Estimates, from a fitted model

# ML-estimated energy gap [eV]; ML-estimated heat of formation [eV/atom]; ML-estimated bulk modulus K [GPa]; ML-estimated thermal conductivity [W/(m K)]; ML-estimated average volume per atom [Å³ per atom]
In2Te0.21Se2.79, 1.6, -0.61, 29.7, 0.99, 29.1
K1.85In0.15PdCl4, 1.9, -1.6, 14.2, 1.10, 29.0
AsF3, 6.2, -2.2, 9.1, 1.29, 16.48
Li2GeSO6, 6.4, -2.0, 63, 3.42, 10.74
PSr0.1Pd0.9S (space group Pbcn), 1.3, -0.60, 70, 3.55, 18.31
Gd0.2La1.8S3, 2.5, -2.5, 78, 1.31, 24.6
Al2Ru0.05Os0.95, 0.57, -0.57, 201, 12.6, 13.81
Al2MgSr2F12, 11.0, -4.0, 69, 2.34, 12.46